Provenance: each value below was estimated by a machine-learned model emulating the named method, and none was calculated or measured. Some random noise has been added.

[estimated HSE06] The neutral binding energy (referenced to the two isolated neutral defects, positive if pairing is favoured) for substitutional Li on the Ge site and Ta at an interstitial site in adjacent positions in the SiGe lattice is about 2.6 eV.
Estimated HSE06 puts the complex binding energy (sum of the two neutral formation energies minus that of the neutral pair) for a defect pair in ZrSiO4 (I41/amd) with a single Fe interstitial next to a single C atom replacing Zr at 3.55 eV.
If estimated HSE06 is used for Bi occupying one Mo site and a single Sn atom replacing Mo side by side in monolayer MoSe2, the resulting binding energy (cost of moving the two defects far apart, all species neutral) is 0.9 eV.
When substitutional Li on the Zn site adjacent to Ca on the Zn sublattice in InGaZnO4 is treated with estimated HSE06, the neutral-pair binding energy is about 0.54 eV.
For the Co_Ge substitutional defect and an interstitial S atom on neighbouring sites in SiGe, ordered as zinc blende (the real alloy is random) (remark: all defects neutral), estimated HSE06 gives the pairwise binding energy as 1.4 eV.
The predicted relaxed work of separation (cost per unit area of detaching the film, with the impurity on the more favourable face) for In(101) on MgF2(110) (rutile structure) with S at an areal density of 7.1 nm^-2 between them (remark: not checked against measurements), using estimated r2SCAN, is about 0.5 J/m2.
The pair binding energy (neutral charge states, negative if unbound) for the defect formed when a vacancy left by a missing Si atom captures an extra Ru atom between lattice sites in SiGe, according to estimated HSE06, is 3.0 eV.
The short answer is that the estimated HSE06 pair binding energy for a substitutional Re atom paired with one Sn atom in place of a host Si atom at nearest-neighbour distance in silicon (remark: all defects neutral) is about -0.3 eV.
The segregation energy (energy change on moving the dopant from inside the semiconductor to its most stable interface site) obtained with estimated r2SCAN for Cr at an interstitial site at an interface site in the Os/SiGe(001) stack (remark: an idealized interface) is about -1.7 eV.
